ML-r2SCAN+rVV10 predicts that triclinic C8H18N2O4 (P-1) has an effective mass of a hole (m*_h) of 8 m_0.
ML-r2SCAN+rVV10 gives hexagonal Ba3Bi2MgO9 (P63/mmc) an effective mass of a hole (m*_h) of 2.4 m_0.
ML-r2SCAN+U predicts that monoclinic CdCrF5 (C2/c) has an effective mass of a hole (m*_h) of 11 m_0.
ML-r2SCAN+rVV10 gives orthorhombic Nd2(CN2)NCl (Cmmm) an effective mass of a hole (m*_h) of 1.2 m_0.
ML-r2SCAN meta-GGA gives monoclinic YMgSeN (Cm) an effective mass of a hole (m*_h) of 0.8 m_0.
ML-r2SCAN+U gives hexagonal YCl3 (P63/m) an effective mass of a hole (m*_h) of 2.3 m_0.
ML-r2SCAN+rVV10 predicts that tetragonal KNaTeBr6 (I-42m) has an effective mass of a hole (m*_h) of 4 m_0.
ML-r2SCAN meta-GGA gives triclinic SrAg2GeTeS3 (P1) an effective mass of a hole (m*_h) of 0.4 m_0.
ML-r2SCAN meta-GGA gives orthorhombic Al2(NO3)Br (Pnma) an effective mass of a hole (m*_h) of 1.8 m_0.
ML-r2SCAN meta-GGA predicts that Gd2O2S (P-3m1) has an effective mass of a hole (m*_h) of 1.3 m_0.
ML-r2SCAN+rVV10 gives K3Tl3SrBr8 (R-3m) an effective mass of a hole (m*_h) of 1.9 m_0.
ML-r2SCAN+rVV10 predicts that C14H15FN4O (P-1) has an effective mass of a hole (m*_h) of 10 m_0.